ML estimates (not simulated directly).

We ran ML-r²SCAN+U on TiPtO4 (I41md) and found that its K is 234 GPa.
We ran ML-r²SCAN+rVV10 on V3H7C6O8 (P21) and found that its K is 24 GPa.
When orthorhombic MgHfZnIn (Pmmm) is calculated with ML-DFT-r2SCAN, the K is 88 GPa.
We ran ML-DFT-r2SCAN on tetragonal La5Pd3 (I4/mcm) and found that its K is 50 GPa.
When Ni3PSi4 (P21/m) is calculated with ML-DFT-r2SCAN, the K is 161 GPa.
We ran ML-DFT-r2SCAN on tetragonal DyAu2Al2 (P4/nmm) and found that its K is 115 GPa.
When tetragonal Hf2PdIn (P4/mmm) is calculated with ML-DFT-r2SCAN, the K is 130 GPa.
We ran ML-DFT-r2SCAN on monoclinic Y15Sc9BSe18O5 (C2/m) and found that its K is 83 GPa.